Machine-learning estimates

Calculations on a cubic CoSi (111)/B1 ThSe (100) stack with ML-r2SCAN+rVV10 yield a work function of CoSi minus that of ThSe of 2.44 eV.

Calculations on CsSrAsO3 (P3) with ML-r2SCAN+rVV10 and r2SCAN yield an αe of 5.2.

Calculations on Ca2NbRhO6 (P21/c) with ML-r2SCAN+U yield a B of 188 GPa.

Calculations on FeSiSe3 (P-31m) with ML-r2SCAN+rVV10 and r2SCAN yield an average LO phonon energy of 27.8 meV.